Estimates, from a fitted model

For each compound: ML-estimated energy gap [eV]; ML-estimated enthalpy of formation [eV/atom]; ML-estimated shear modulus [GPa]; ML-estimated static relative permittivity; ML-estimated θ_D [kelvin]
Fe2AsBr2: 1.37 -0.49 14.2 9.8 182
KCu2Nb3O10: 2.21 -2.34 56 36.0 433
WS1.87Se0.13: 2.01 -0.87 43.2 11.3 263
PW3N3O13: 2.95 -1.56 21.2 10.1 266
Ga3Ag3Si7Se20: 2.48 -0.58 18.0 9.8 213
K3La2V3O12: 3.51 -2.87 26.2 12.4 337
KLaSiS4: 3.86 -1.71 15.0 11.0 241
SrHf0.61Ti0.39O3: 3.62 -3.59 101 54 484
MnCo1.17Fe0.83O4: 1.38 -1.71 58 14.7 498
K0.2Na0.8SnP: 1.02 -0.40 20.5 13.0 268
Na3MoCl0.25O4F0.75: 4.76 -2.29 20.4 6.1 339
Cs0.9Rb0.1Au3S2: 2.32 -0.44 6.5 8.7 99.2
Cs0.2Rb0.8Cl: 8.07 -2.25 7.8 5.3 163
LiCuBSe3: 1.90 -0.54 17.4 9.5 229
Al3SiAg3Te8: 1.68 -0.38 15.2 10.5 172
KH2(SCl3)3: 3.21 -0.60 4.50 5.3 162
Rb2Mn3S4: 2.59 -1.25 14.7 9.5 228
BaGa2GeTe6: 0.92 -0.67 14.0 15.3 170
CeBiP2O8: 3.32 -2.73 46.9 15.5 396
Lu(YS2)3: 2.39 -2.36 33.1 15.2 297
SmSeI: 2.61 -1.93 13.5 11.4 156
Sr2HN: 1.88 -0.74 32.0 15.6 324
Cd0.8Hg0.2Cr2Se4: 1.09 -0.71 26.2 12.5 223
K2Sb4S4O19: 4.49 -1.65 17.4 13.4 278
AsH10C3Br: 5.10 -0.17 4.57 4.10 218
GeTe3: 0.64 -0.09 13.2 30.3 161
MnIn2SbO5: 1.99 -1.77 49.7 17.2 351
Cd0.5Zn0.5In2S4 (#227): 2.28 -0.80 27.4 12.8 266
CH5N2InBr3: 3.02 -0.49 6.0 5.9 167
B2HgS4: 2.93 -0.42 20.9 10.3 246
YHo3S6 (#36): 2.36 -2.36 35.5 16.6 287
BaAl3.9Ga0.1Se7: 3.37 -1.34 19.5 11.5 237